Surrogate-model predictions

Al2O3 in C2/m, monoclinic, molybdenum diffusing interstitially, θ-phase, q=+3 / ML-r2SCAN meta-GGA / migration barrier 1.48 eV
ZnTe in F-43m, cubic, silicon diffusing interstitially, zinc-blende, q=+4 / estimated r2SCAN meta-GGA / migration barrier 1.31 eV
WS2 in P6_3/mmc, hexagonal, copper diffusing interstitially, bulk 2H, q=+2 / estimated r2SCAN meta-GGA / migration barrier 0.61 eV
Ag in Fm-3m, Au migration by the vacancy mechanism, fcc, on Ag's site, paired with a vacancy of Ag / ML-estimated r2SCAN meta-GGA / migration barrier 0.71 eV
BAs in F-43m, Mo migration by the interstitial mechanism, zinc-blende, charge +1 / ML-r2SCAN meta-GGA / migration barrier 2.52 eV
Si2N2O in Cmc21, S migration by the vacancy mechanism, orthorhombic, on N's site, paired with a vacancy of N, charge +4 / ML-estimated r2SCAN meta-GGA / migration barrier 3.42 eV
SnO2 in P42/mnm, K migration by the interstitial mechanism, rutile, charge +1 / estimated r2SCAN meta-GGA / migration barrier 0.29 eV
GaN in P6_3mc, hexagonal, silicon diffusing interstitially, wurtzite, q=0 / ML-r2SCAN meta-GGA / migration barrier 1.12 eV